1. NaCsTe (space group P4/nmm, No. 129), Ba-for-Cs substitution: ML-DD-RSH-CAM (remark: further charges may be stable) (0/+1) defect level above the top of the valence band 3.71 eV
2. a-Zr<sub>0.62</sub>La<sub>0.38</sub>O<sub>x</sub>N<sub>y</sub> (N/(N+O) = 0.67): ML-r2SCAN+rVV10 (remark: a learned potential made the glass) elastic modulus (E) 106 GPa
3. Si<sub>0.5</sub>Ge<sub>0.5</sub>–MgSe heterointerface grown on GaSb(001): ML-HSE06 + spin-orbit coupling (remark: this method failed a lab check) valence band offset of Si<sub>0.5</sub>Ge<sub>0.5</sub> with respect to MgSe 2.07 eV
4. AlS (space group Pnnm, No. 58), S<sub>i</sub> diffusion, path: the easiest: ML-HSE06 on a learned potential's paths barrier height for migration 0.94 eV
5. Cu<sub>49</sub>Mo<sub>51</sub> metallic glass: ML-DFT-r2SCAN (remark: a learned potential made the glass) formation energy relative to the pure elements 0.31 eV/atom
6. SiO<sub>2</sub> (space group P3<sub>2</sub>21, No. 154), Al-for-Si substitution: ML-PBE0 (remark: further charges may be stable) (−1/0) defect level above the top of the valence band 2.08 eV
7. Pt<sub>2</sub>IrNi<sub>2</sub>(11-26) surface (space group R-3m, No. 166): ML-DFT (LDA) surface energy 2.41 J m⁻²
8. YRh5 on F-terminated diamond(111): ML-r2SCAN with HSE06 band edges (remark: this method failed a lab check) barrier height Φ<sub>Bn</sub> 0.68 eV
9. cation-ordered rock-salt NbLi<sub>3</sub>O<sub>4</sub>, Gd-for-Li substitution, at the allowed chemical potentials that minimize its formation energy: ML-r2SCAN with HSE06 band edges (remark: further charges may be stable) ΔH<sub>f</sub> (E<sub>F</sub> = E<sub>VBM</sub> + E<sub>g</sub>/2) -1.27 eV
10. cubic NaBr (100)/cubic ThO<sub>2</sub> (111) junction: ML-r2SCAN+rVV10 with HSE06 band edges valence band offset of NaBr with respect to ThO<sub>2</sub> 0.10 eV
11. InZn<sub>2</sub>MgLa (space group I-4m2, No. 119): ML-DFT-r2SCAN plasma frequency 4.70 eV
12. I41md NbAs(101) on P-3m1 SrZn2As2(0001): ML-r2SCAN+rVV10 with HSE06 band edges (remark: this method failed a lab check) barrier height Φ<sub>Bn</sub> 0.55 eV
13. a-Si<sub>0.68</sub>Al<sub>0.27</sub>Ti<sub>0.05</sub>O<sub>1.865</sub>: ML-DFT-HSE06 (remark: a learned potential made the glass) estimated E<sub>g</sub> including tail states 4.80 eV
14. In<sub>0.125</sub>Ga<sub>0.875</sub>As–In<sub>0.5625</sub>Al<sub>0.3125</sub>Ga<sub>0.125</sub>P heterointerface grown on GaAs(110): ML-HSE06 + spin-orbit coupling (remark: this method failed a lab check) conduction band offset of In<sub>0.5625</sub>Al<sub>0.3125</sub>Ga<sub>0.125</sub>P with respect to In<sub>0.125</sub>Ga<sub>0.875</sub>As 0.37 eV
15. SnTi15F64 (space group P-43m), (110) surface: ML-r2SCAN+rVV10 surface energy 0.29 J m⁻²
16. Pd<sub>6</sub>LaCa<sub>8</sub> (space group R-3, No. 148): ML-DFT-r2SCAN plasma frequency 2.59 eV
17. SmOBr (space group P4/nmm, No. 129): ML-DFT-HSE06 (remark: 4f levels left out) estimated band gap E<sub>g</sub> 5.66 eV
18. CeSn<sub>2</sub>MnO<sub>8</sub> (space group Cmmm, No. 65): ML-r2SCAN+U estimated band gap E<sub>g</sub> 1.08 eV
19. Sn<sub>4</sub>CoGd<sub>2</sub> (space group Amm2, No. 38): ML-DFT-r2SCAN plasma frequency 2.78 eV
20. cubic PbTe (111)/monoclinic Cu<sub>2</sub>SiS<sub>3</sub> (010) junction: ML-r2SCAN+rVV10 with HSE06 band edges valence band offset of PbTe with respect to Cu<sub>2</sub>SiS<sub>3</sub> 0.87 eV
21. cubic ScAs (100)/cubic SrO (100) interface, fit 2: ML-r2SCAN+rVV10 with HSE06 band edges (remark: this method failed a lab check) barrier height Φ<sub>Bn</sub> 2.12 eV
22. VLaO<sub>3</sub> (space group P2<sub>1</sub>/c, No. 14): ML-r2SCAN+U mean linear CTE at 300 K 8.6 ×10⁻⁶ K⁻¹
23. In<sub>0.4375</sub>Al<sub>0.5625</sub>As<sub>0.25</sub>P<sub>0.75</sub>–In<sub>0.375</sub>Al<sub>0.0625</sub>Ga<sub>0.5625</sub>P heterointerface grown on GaAs(001): ML-HSE06 + spin-orbit coupling (remark: this method failed a lab check) valence band offset of In<sub>0.4375</sub>Al<sub>0.5625</sub>As<sub>0.25</sub>P<sub>0.75</sub> with respect to In<sub>0.375</sub>Al<sub>0.0625</sub>Ga<sub>0.5625</sub>P -0.13 eV
24. ScPd<sub>3</sub>/SiGe (110): ML-r2SCAN with HSE06 band edges (remark: this method failed a lab check) barrier height Φ<sub>Bn</sub> 0.68 eV